Formula, Space group, Functional, Lowest plasma frequency [eV]
AlHfPt6, P4/mmm, ML-r2SCAN, 3.35
Al7Ga9La9Ni, I4mm, ML-r2SCAN, 1.44
Ni6FeCu, I4/mmm, ML-r2SCAN, 5.91
LaPd6Pt10Y3, Immm, ML-r2SCAN, 2.45